## Os(0001)/Al-terminated LiAlO₂(101)
ML-r²SCAN+rVV10 results
remark: this method failed a lab check
adhesion energy Wad (capped at twice the metal's surface energy): 1.68 J m-2

## Sb(0001)/Hf-terminated SrHfO₃(010)
ML-r²SCAN+rVV10 results
remark: this method failed a lab check
adhesion energy Wad (capped at twice the metal's surface energy): 0.423 J m-2

## Tl(0001)/MoO₃(100)
ML-r²SCAN+rVV10 results
remark: this method failed a lab check
adhesion energy Wad (capped at twice the metal's surface energy): 0.63 J m-2

## Rh(001) on TiB(210) (FeB structure)
ML-r²SCAN+rVV10 results
remark: this method failed a lab check
adhesion energy Wad (capped at twice the metal's surface energy): 5.7 J m-2

## Au(001)/rutile-structured GeO₂(110)
ML-r²SCAN+rVV10 results
remark: this method failed a lab check
adhesion energy Wad (capped at twice the metal's surface energy): 0.85 J m-2

## V(110)/NbN(110)
ML-r²SCAN+rVV10 results
remark: this method failed a lab check
adhesion energy Wad (capped at twice the metal's surface energy): 4.89 J m-2

## Na(110)/LaInO₃(010)
ML-r²SCAN+rVV10 results
remark: this method failed a lab check
adhesion energy Wad (capped at twice the metal's surface energy): 0.56 J m-2

## Co(0001)/corundum-structured In₂O₃(0001)
ML-r²SCAN+rVV10 results
remark: this method failed a lab check
adhesion energy Wad (capped at twice the metal's surface energy): 1.49 J m-2

## Os(0001) on Ti-ended Ti3AlC2(0001) (312 MAX structure)
ML-r²SCAN+rVV10 results
remark: this method failed a lab check
adhesion energy Wad (capped at twice the metal's surface energy): 5.7 J m-2

## AgMg(110)/LaAlO₃(112̄0)
ML-r²SCAN+rVV10 results
remark: this method failed a lab check
adhesion energy Wad (capped at twice the metal's surface energy): 1.07 J m-2

## Pt₃Sn(111)/baddeleyite-structured HfO₂(111)
ML-r²SCAN+rVV10 results
remark: this method failed a lab check
adhesion energy Wad (capped at twice the metal's surface energy): 0.97 J m-2

## Ta(110) on BaO-ended BaSnO3(001) (cubic perovskite structure)
ML-r²SCAN+rVV10 results
remark: this method failed a lab check
adhesion energy Wad (capped at twice the metal's surface energy): 1.18 J m-2

## Mg(0001)/N-terminated ε-TaN-structured TaN(112̄1)
ML-r²SCAN+rVV10 results
remark: this method failed a lab check
adhesion energy Wad (capped at twice the metal's surface energy): 1.33 J m-2

## Hf(0001) on CaF2(111) (fluorite structure)
ML-r²SCAN+rVV10 results
remark: this method failed a lab check
adhesion energy Wad (capped at twice the metal's surface energy): 0.70 J m-2

## Ir(111)/NbN(001)
ML-r²SCAN+rVV10 results
remark: this method failed a lab check
adhesion energy Wad (capped at twice the metal's surface energy): 3.59 J m-2

## Pd(111)/TaB(101)
ML-r²SCAN+rVV10 results
remark: this method failed a lab check
adhesion energy Wad (capped at twice the metal's surface energy): 3.67 J m-2

## Ru(0001)/diamond-structured C(111)
ML-r²SCAN+rVV10 results
remark: this method failed a lab check
adhesion energy Wad (capped at twice the metal's surface energy): 2.64 J m-2

## Ca(111) on Al-ended Ti2AlC(0001) (211 MAX structure)
ML-r²SCAN+rVV10 results
remark: this method failed a lab check
adhesion energy Wad (capped at twice the metal's surface energy): 1.12 J m-2

## Ce(001) on Sn-ended SrSnO3(010) (orthorhombic perovskite structure)
ML-r²SCAN+rVV10 results
remark: this method failed a lab check
adhesion energy Wad (capped at twice the metal's surface energy): 2.86 J m-2

## Cu(111)/B₂O₃(011̄1)
ML-r²SCAN+rVV10 results
remark: this method failed a lab check
adhesion energy Wad (capped at twice the metal's surface energy): 0.403 J m-2

## Nb(110)/La₂SiO₅(100)
ML-r²SCAN+rVV10 results
remark: this method failed a lab check
adhesion energy Wad (capped at twice the metal's surface energy): 1.44 J m-2

## Cr(110)/YAlO₃(100)
ML-r²SCAN+rVV10 results
remark: this method failed a lab check
adhesion energy Wad (capped at twice the metal's surface energy): 2.04 J m-2

## Ir(001)/BaO(001)
ML-r²SCAN+rVV10 results
remark: this method failed a lab check
adhesion energy Wad (capped at twice the metal's surface energy): 1.42 J m-2

## Li(110)/rutile-structured GeO₂(110)
ML-r²SCAN+rVV10 results
remark: this method failed a lab check
adhesion energy Wad (capped at twice the metal's surface energy): 1.21 J m-2

## CuZn(110)/MoO₂(100)
ML-r²SCAN+rVV10 results
remark: this method failed a lab check
adhesion energy Wad (capped at twice the metal's surface energy): 1.28 J m-2

## Cu(001)/V₂C(110)
ML-r²SCAN+rVV10 results
remark: this method failed a lab check
adhesion energy Wad (capped at twice the metal's surface energy): 3.59 J m-2

## Na(110)/MoSi₂(001)
ML-r²SCAN+rVV10 results
remark: this method failed a lab check
adhesion energy Wad (capped at twice the metal's surface energy): 0.53 J m-2

## Mg(0001)/Sr-terminated SrMoO₃(001)
ML-r²SCAN+rVV10 results
remark: this method failed a lab check
adhesion energy Wad (capped at twice the metal's surface energy): 0.81 J m-2

## CuPd(110)/diamond-structured C(110)
ML-r²SCAN+rVV10 results
remark: this method failed a lab check
adhesion energy Wad (capped at twice the metal's surface energy): 3.72 J m-2

## Cu(001)/Ti-terminated Ti₂GaC(0001)
ML-r²SCAN+rVV10 results
remark: this method failed a lab check
adhesion energy Wad (capped at twice the metal's surface energy): 4.07 J m-2

## Rh(001)/TaC(001)
ML-r²SCAN+rVV10 results
remark: this method failed a lab check
adhesion energy Wad (capped at twice the metal's surface energy): 4.13 J m-2

## Ni(001) on ZrC(110) (rock salt structure)
ML-r²SCAN+rVV10 results
remark: this method failed a lab check
adhesion energy Wad (capped at twice the metal's surface energy): 4.40 J m-2